Calculated results with some random noise added

When a defect pair of zirconium replacing hafnium and tantalum replacing hafnium (Zr_{Hf}–Ta_{Hf}) in ferroelectric orthorhombic HfO₂ is calculated with approximate DFT-HSE06, the pair binding energy (> 0 is attractive) for neutral pair from neutral constituents is 0.13 eV.